We note that AuInS$_2$ has an ML-estimated shear modulus of 16 GPa.